Rough figures, taken from calculations and perturbed at random.

The association energy ((Si_Hf-W_Hf)× from Si_Hf× + W_Hf×, isolated defects minus complex) for Si on Hf's site next to W on Hf's site in HfZrO4 (Pc, an ordered alloy), according to approximate PBE0, is about -0.18 eV.
The table lists the approximate r2SCAN association energy ((N_O-N_O)′ from N_O′ + N_O×, isolated defects minus complex) for nitrogen incorporated on the oxygen sublattice paired with nitrogen incorporated on the oxygen sublattice in tetragonal germanium oxide as about -0.1 eV.
The short answer is that the approximate HSE06 association energy ((W_Hf-Zr_Hf)′′′ from W_Hf′′′ + Zr_Hf×, isolated defects minus complex) for zirconium incorporated on the hafnium sublattice paired with tungsten incorporated on the hafnium sublattice in monoclinic hafnium dioxide (P21/c) (remark: some electrons of W_Hf–Zr_Hf(-3) may be the host's own; some electrons of W_Hf(-3) may be the host's own) is about 0.27 eV.
The table lists the approximate HSE06 association energy ((Y_Al-Va_Al)• from Y_Al× + Va_Al•, isolated defects minus complex) for Y on Al's site next to a vacancy of Al in wurtzite AlN (P63mc) (remark: Y_Al–v_Al(+1) can rearrange into a lower defect; Y_Al–v_Al can rearrange into a lower defect; the host may rearrange around Y_Al–v_Al(+1); v_Al can rearrange into a lower defect) as 0.17 eV.
Entry for yttrium incorporated on the zirconium sublattice paired with tantalum incorporated on the zirconium sublattice in monoclinic zirconium oxide (P21/c): approximate r2SCAN association energy ((Ta_Zr-Y_Zr)′ from Ta_Zr× + Y_Zr′, isolated defects minus complex) = 0.33 eV.
For a vacant zirconium site paired with fluorine incorporated on the oxygen sublattice in zircon (ZrSiO4) (remark: the host may rearrange around F_O–v_Zr(+2); a lower state of F_O–v_Zr(+2) may be missing; the host may rearrange around v_Zr(+1); a lower state of v_Zr(+1) may be missing), the association energy (Fermi energy at the valence band edge, isolated defects minus complex) at the approximate HSE06 level of theory is 1.16 eV.
In approximate HSE06, the association energy (Fermi energy at mid-gap, isolated defects minus complex) associated with Be on Ga's site next to In on Ga's site in wurtzite GaN (P63mc) is about -0.02 eV.
We consider Al on Zr's site next to Ga on Hf's site in HfZrO4 (Pc, an ordered alloy) (remark: some electrons of Al_Zr–Ga_Hf(-4) may be the host's own; the host may rearrange around Al_Zr–Ga_Hf(-4); some electrons of Ga_Hf(-3) may be the host's own; the host may rearrange around Ga_Hf(-3)), for which the approximate r2SCAN association energy ((Al_Zr-Ga_Hf)′′′′ from Al_Zr′ + Ga_Hf′′′, isolated defects minus complex) is 0.2 eV.
As for nitrogen at an interstitial site paired with tantalum incorporated on the hafnium sublattice in monoclinic hafnium dioxide (remark: Ta_Hf–N_i can rearrange into a lower defect; N_i(-3) can rearrange into a lower defect; the host may rearrange around N_i(-3); N_i can rearrange into a lower defect), the association energy ((Ta_Hf-N_i)′′′′ from Ta_Hf′ + N_i′′′, isolated defects minus complex) with approximate PBE0 comes out at -0.23 eV.
Our approximate HSE06 estimate of the association energy (Fermi level at the host's own trapped hole's level, isolated defects minus complex) for sulfur incorporated on the oxygen sublattice paired with magnesium incorporated on the hafnium sublattice in m-hafnium dioxide (remark: Mg_Hf–S_O(+6) may not be converged; the host may rearrange around Mg_Hf(+2); S_O(+8) may not be converged) is about 2.03 eV.
With the approximate HSE06 functional, the association energy ((Sc_Hf-Ti_Hf)• from Sc_Hf× + Ti_Hf•, isolated defects minus complex) for titanium incorporated on the hafnium sublattice paired with scandium incorporated on the hafnium sublattice in monoclinic hafnium dioxide (P21/c) (remark: the host may rearrange around Sc_Hf–Ti_Hf(+1)) works out to 0.1 eV.
Within the approximate HSE06 approximation, the association energy (Fermi energy at the conduction band edge, isolated defects minus complex) for Na on Sn's site next to interstitial H in alpha-SnO (P4/nmm) takes the value about 0.45 eV.
The approximate HSE06 functional places the association energy ((F_O-Ti_Mg)• from F_O• + Ti_Mg×, isolated defects minus complex) for F on O's site next to Ti on Mg's site in MgO (Fm-3m) at about 0.32 eV.
Modelling N on O's site next to Sn on Si's site in alpha-quartz SiO2 (P3221) with approximate PBE0, one finds that the association energy ((N_O-Sn_Si)× from N_O× + Sn_Si×, isolated defects minus complex) is about 0.9 eV.
Going by approximate HSE06, the association energy ((N_O-Sn_In)••• from N_O•• + Sn_In•, isolated defects minus complex) for tin incorporated on the indium sublattice paired with nitrogen incorporated on the oxygen sublattice in cubic indium sesquioxide (remark: the host may rearrange around N_O–Sn_In(+3)) should be about -0.15 eV.
Method: approximate HSE06; property: association energy (Fermi energy at the conduction band edge, isolated defects minus complex); structure: gallium incorporated on the cadmium sublattice paired with gallium incorporated on the cadmium sublattice in cubic cadmium(II) telluride; value: about -0.1 eV.
